Machine-learning estimates for real and hypothetical materials

[ML-r2SCAN] ZnGa2ZrN4 [I-42m, No. 121], at a temperature of 300 K: κ_L (isotopically pure) = 48 W/(m K)
[ML-r2SCAN] Ge3CN [C2/c, No. 15]: heat of formation = 0.1 eV/atom
[ML-r2SCAN+rVV10] Ba3PdP4 [Immm, No. 71], (010) face: electron work function = 2.6 eV
[ML-r2SCAN] AuTi4N2S [P-6m2, No. 187]: elastic shear modulus = 95 GPa
[ML-r2SCAN+rVV10 with HSE06 band edges] fluorite-type ThO2(110)/Co(0001) interface: E_c − E_F at the interface = 3.0 eV
[ML-r2SCAN and HSE06] TiSe3O8 [P2_1, No. 4]: high-frequency dielectric constant = 3.9
[ML-r2SCAN] amorphous 65.5HfO2·13Al2O3·21.5ZrO2 (remark: a learned potential made the glass): static dielectric constant = 18
[ML-HSE06] Y2MnO2Se2 [P-4m2, No. 115]: high-frequency dielectric constant = 5.6
[an ML model of a dielectric-dependent hybrid with spin–orbit coupling] β-(Al0.25Ga0.75)2O3/β-Al0.5In0.25Ga1.25O3 heterojunction, pseudomorphic on β-Al0.25Ga1.75O3(001) (remark: this method failed a lab check): band offset CBM(second layer) − CBM(first layer) = -0.2 eV
[ML-r2SCAN] Ca2GaTi2N5 [P3m1, No. 156]: elastic shear modulus = 104 GPa
[an ML model of the study of a defect (r2SCAN, against HSE06's band edges)] Cu2BeSiS4 [I-4, No. 82], interstitial H (remark: further charges may be stable): ΔE_f of the defect at midgap under optimal growth conditions for its formation = 2.0 eV
[ML-r2SCAN+rVV10] LaYGa2O6 [I4_1/a, No. 88], (100) face: ionization potential (IP) = 6.1 eV
[ML-HSE06] NaAg2Al3O6 [R-3m, No. 166]: predicted electronic band gap = 3.2 eV
[ML-r2SCAN] WCrRuPt [Pmmm, No. 47], (100) face: electron work function = 4.7 eV
[ML-r2SCAN] LaZn4 on InP(110): energy per unit interface area = -0.2 J/m^2
[ML-r2SCAN+rVV10] amorphous Ge37Te30Se33 (remark: a learned potential made the glass): mass per unit volume = 4.9 g/cm³
[ML-r2SCAN] Fe68Ti23B9 glass (remark: a learned potential made the glass; the modulus is about 15% above a fully relaxed glass's): Young's modulus = 135 GPa
[ML-r2SCAN+rVV10] amorphous 48.1Y2O3·28.1HfO2·23.7ZrO2 (remark: a learned potential made the glass): mass per unit volume = 6.1 g/cm³
[ML-PBEsol] TbZrNi6 [P4/mmm]: bulk resistivity at room temperature = 13 uOhm cm
[ML-r2SCAN] Nb4AlC2As [P6_3mc, No. 186], neutral As monovacancy, As-rich chemical potentials: E_form = 2.5 eV
[ML-r2SCAN] LiGeS [P2_1/c, No. 14]: electron effective mass m* = 0.3 m0
[ML-r2SCAN+rVV10] La3ZrSb5 [P6_3/mcm, No. 193]: bulk modulus = 67 GPa
[ML-r2SCAN+rVV10] two-layer BaAsSe3 slab (remark: this method failed a lab check): W_sep = 0.28 J/m^2
[ML-HSE06, on the structure from r2SCAN+U] MnH6C2O6 [P-43n]: high-frequency dielectric constant = 2.2